# Learned estimates of DFT results for known or invented materials (not simulated directly)

[ML-r2SCAN+rVV10] single-layer WS₂/In (101) interface: unrelaxed interfacial cleavage energy = 0.40 J/m2
[ML-r2SCAN+rVV10] single-layer BiOI/CoSi₂ (111) interface: unrelaxed interfacial cleavage energy = 0.28 J/m2
[ML-r2SCAN+rVV10] single-layer MoS₂/RhTe₂ interface: unrelaxed interfacial cleavage energy = 0.31 J/m2
[ML-r2SCAN+rVV10] monolayer GeSe on TiTe2: unrelaxed interfacial cleavage energy = 0.33 J/m2
[ML-r2SCAN+rVV10] single-layer WSi₂N₄/Pt (110) interface: unrelaxed interfacial cleavage energy = 0.74 J/m2
[ML-r2SCAN+rVV10] single-layer ZrS₃/Au (110) interface: unrelaxed interfacial cleavage energy = 0.71 J/m2
[ML-r2SCAN+rVV10] single-layer MoTe₂/Ti₂CCl₂ interface: unrelaxed interfacial cleavage energy = 0.27 J/m2
[ML-r2SCAN+rVV10] single-layer WSSe (S side down)/Fe (110) interface: unrelaxed interfacial cleavage energy = 1.40 J/m2
[ML-r2SCAN+rVV10] single-layer BiOCl/Au (100) interface: unrelaxed interfacial cleavage energy = 0.40 J/m2
[ML-r2SCAN+rVV10] single-layer Sb₂Te₃/TiC (100) interface: unrelaxed interfacial cleavage energy = 0.48 J/m2
[ML-r2SCAN+rVV10] single-layer BiOI/Zr (0001) interface: unrelaxed interfacial cleavage energy = 1.17 J/m2
[ML-r2SCAN+rVV10] single-layer PtTe₂/Ni (100) interface: unrelaxed interfacial cleavage energy = 1.89 J/m2